This document contains no calculations or measurements, only machine-learned estimates of what each named method would give. Some random noise has been added.

With the estimated r2SCAN functional, the interface segregation energy (referenced to the dopant inside the semiconductor, negative if the best interface site attracts it) for substitutional tin on the Si site sitting between the Ti<sub>3</sub>Sb (relaxed from COD 1531827) film and the Si(100) surface (remark: an idealized interface) works out to about -0.62 eV.
Note that the estimated r2SCAN segregation energy per dopant atom for carbon occupying one Si site at the interface of SiGe(110) with an overlayer of ZrGe<sub>2</sub> (C49) (remark: an idealized interface) is -0.4 eV.
The work of separation that estimated r²SCAN+rVV10 assigns to CoAl(110) on TaN(11-20) (ε-TaN type) with fluorine impurities at 6.4e14 cm⁻² where the two meet (remark: this method has passed no lab check, and failed one on pairs that react) is 0.7 J/m².
The separation energy per unit area (after relaxation, impurity kept on the side that minimizes the energy) for Ag(111) in contact with B-type pentoxide-structured Ta<sub>2</sub>O<sub>5</sub>(100) across an interface containing chlorine at 1.9 atoms per nm² (remark: this method failed a lab check: a work of adhesion's change between two substrates), according to estimated r²SCAN+rVV10, is 0.5 J/m².
The estimated r²SCAN+rVV10 prediction for the relaxed work of adhesion of Pt(111) on rutile-structured RuO<sub>2</sub>(110) with fluorine at 0.50 monolayer coverage between them (remark: this method has passed no lab check, and failed one on pairs that react) is 1.5 J/m².
We consider the Mo(110)/rhombohedral perovskite-structured LaAlO<sub>3</sub>(10-10) stack with an amount of hydrogen equivalent to 0.95 ML between the layers (remark: not checked against measurements), for which the estimated r2SCAN relaxed separation work (lower of the values for leaving the impurity on the film or on the substrate) is 0.6 J/m².
Here the interface segregation energy (referenced to the dopant inside the semiconductor, negative if the best interface site attracts it) for substitutional nitrogen on the Si site at the buried interface of Ni (fcc)-covered Si(100) (remark: an idealized interface) is given by estimated r2SCAN as about -2.6 eV.
As for the Ir(001)/rock salt-structured NaF(001) junction incorporating 3.2 atoms of chromium per square nanometre (remark: this method failed a lab check: a work of adhesion's change between two substrates), the relaxed work of separation (cost per unit area of detaching the film, with the impurity on the more favourable face) with estimated r²SCAN+rVV10 comes out at about 1.11 J/m².
The estimated HSE06 binding energy (positive if they attract) (between neutral defects) for Al on Si's site next to Cu on Ge's site in zinc-blende SiGe (F-43m, an ordered alloy) is 0.2 eV.
Property: pair binding energy (neutral pair from neutral constituents, energy released on pairing); system: the complex formed by a vacant Sb site and an interstitial W atom in GaSb-I; estimated HSE06 value: 1.7 eV.
What does estimated r2SCAN give for the segregation energy of niobium at an interstitial site located at the Si(111)/In boundary (remark: an idealized interface)? -1.04 eV.
For a Pt–Ta defect pair (Pt(Si)–Ta(i)) in zinc-blende Si0.5Ge0.5 (F-43m, No. 216, an ordered alloy), we find the estimated HSE06 complex binding energy (neutral pair from neutral constituents, positive if bound) to be 1.53 eV.
Turning to one tellurium atom in place of a host Si atom at the interface that SiGe(100) forms with HfSi (remark: an idealized interface), the estimated r2SCAN minimum segregation energy (interface minus semiconductor interior, at the most favourable site) amounts to -2.18 eV.
